Estimated by a model fitted to DFT

When a Sn atom occupying a Ti site beside an As atom occupying an O site in rutile (TiO2) is calculated with surrogate HSE06 (remark: shallow levels aren't counted), the transition level above valence band (+1/-1) is 1.93 eV.